{"compound": "Rb3Mg2ICl6", "space_group": "I4/mmm", "method": "ML-r2SCAN+rVV10", "energy of formation [eV/atom]": -2.18}
{"compound": "C24H24N4O4Si", "space_group": "P-1", "method": "ML-r2SCAN+U", "shear modulus [GPa]": 5.2}
{"compound": "Cs2AuI", "space_group": "Fm-3m", "method": "ML-r2SCAN and r2SCAN+rVV10", "static permittivity": 6.8}
{"compound": "Ga2 Li1 Nb4 Sc1", "space_group": "P-6m2", "system": "(11-22) surface", "method": "ML-r²SCAN", "work function [eV]": 3.68}
{"compound": "IrTl/a-SiO2", "method": "ML-r²SCAN", "remark": "a learned potential made the glass", "unrelaxed work of separation [J/m²]": 0.10}
{"compound": "Eu2 O9 Rb5", "space_group": "P-1", "method": "ML-r²SCAN", "electronic permittivity": 3.53}
{"compound": "bismuth vanadate (010) [C2/c] on beryllium oxide (10-10) [P63mc]", "method": "ML-r2SCAN+rVV10 with HSE06 band edges", "valence offset (film less substrate) [eV]": 0.53}
{"compound": "Al2 Cu3 Zr3", "space_group": "P63/mcm", "system": "(11-22) surface", "method": "ML-r²SCAN", "work function [eV]": 3.90}
{"compound": "MnAg26C27", "space_group": "F-43m", "method": "ML-r²SCAN", "bulk modulus [GPa]": 107}
{"compound": "Fe2 In3 Sn2", "space_group": "Immm", "method": "ML-r²SCAN", "predicted band gap [eV]": 0.00}
{"compound": "lanthanum gallate/Ca0.5Sr0.5HfO3 interface, coherently strained to (001)-oriented LaScO3", "method": "an ML model of a dielectric-dependent hybrid with spin–orbit coupling", "remark": "this method failed a lab check", "hole barrier from the first layer into the second [eV]": 0.56}
{"compound": "amorphous SiO2–HfO2 dielectric stack incorporating a layer of Li–Ti–O with cation fractions of 50% Li and 50% Ti", "method": "ML-r²SCAN", "remark": "a learned potential made the glass; this method failed a lab check; the HfO2 is largely crystalline", "threshold shift [V]": -0.628}
{"compound": "Ge3 Si1 Te4", "space_group": "Pm-3m", "system": "interstitial Te (Te_i) diffusion, path: the easiest", "method": "ML-r2SCAN+rVV10 on a learned potential's paths", "migration barrier [eV]": 0.19}
{"compound": "Al7 Na2 P9 Zn2", "space_group": "P-3", "method": "ML-r2SCAN+rVV10", "predicted band gap [eV]": 1.43}
{"compound": "a-W0.63Si0.2Zr0.17O2.63", "method": "ML-r2SCAN with HSE06's shift", "remark": "a learned potential made the glass; this method failed a lab check", "predicted Tauc gap [eV]": 4.21}
{"compound": "Se1 Te3 Zn4", "space_group": "P-43m", "system": "In_Zn, in the growth that favours it most", "method": "ML-r2SCAN+rVV10 with HSE06 band edges", "remark": "further charges may be stable", "formation energy with Fermi level in mid gap [eV]": 0.35}
{"compound": "germanium monosulfide monolayer/rhodium (110)", "method": "ML-r2SCAN+rVV10 with HSE06 band edges", "remark": "this method failed a lab check", "electron barrier [eV]": 0.98}
{"compound": "Dy1 Li1 O3", "space_group": "R3c", "method": "ML-r²SCAN", "remark": "4f levels left out", "predicted band gap [eV]": 4.26}
{"compound": "a-Si3N4/indium phosphide gate stack", "method": "ML-r2SCAN with hybrid band edges", "remark": "a learned potential made the glass; this method failed a lab check", "electron barrier [eV]": 2.54}
{"compound": "HfNi2Si2 on GaN(0001)", "method": "ML-r²SCAN", "interface energy [J/m²]": 0.29}
{"compound": "As4 Ca4 Cd1 Ir1 Se13", "space_group": "Cc", "system": "(11-1) surface, from the bulk band edges", "method": "ML-HSE", "ionization energy [eV]": 5.64}
{"compound": "B1 Cd1 Sb1 Te1", "space_group": "R3m", "method": "ML-HSE06 with spin-orbit coupling where it matters, averaged at 300 K, over all directions", "mean hole mass in HSE06 [mₑ]": 0.271}
{"compound": "Hg1 Mg3 O4", "space_group": "Cmmm", "system": "C_O", "method": "ML-r2SCAN with HSE06 band edges", "remark": "further charges may be stable", "transition level above valence band (0/-1) [eV]": 1.78}
{"compound": "Li1 Pd2 Rh1 Ru4", "space_group": "P-3m1", "method": "ML-revTPSS", "predicted band gap [eV]": 0.00}
{"compound": "TlNi2GeVO7", "space_group": "P-3m1", "method": "ML-r²SCAN", "shear modulus [GPa]": 30.5}
{"compound": "As2 Ir2 Sr1", "space_group": "I4/mmm", "method": "ML-r²SCAN", "phonon-limited resistivity at 300 K [μΩ cm]": 59}
{"compound": "amorphous Mg58Sc29Ti13 oxide", "method": "ML-HSE", "remark": "a learned potential made the glass", "predicted gap with tail states [eV]": 4.59}
{"compound": "F6 Lu1 Y1", "space_group": "Fmmm", "method": "ML-r2SCAN+rVV10", "mean electron mass [m_e]": 0.73}
{"compound": "In2 Li1 O4 W1", "space_group": "Im-3", "system": "neutral V_O, O-rich", "method": "ML-r²SCAN", "defect formation energy [eV]": 4.40}
{"compound": "Bi2PdO4", "space_group": "I4cm", "system": "(310) surface", "method": "ML-r²SCAN", "surface energy [J/m2]": 0.58}
{"compound": "non-crystalline Sr15.5Si12.2Ta9.2O63", "method": "ML-HSE", "remark": "a learned potential made the glass", "predicted gap with tail states [eV]": 5.17}
{"compound": "zinc molybdate", "space_group": "C2/m", "system": "at 300 K", "method": "ML-r2SCAN+U", "isotopically pure lattice thermal conductivity [W/(m K)]": 1.48}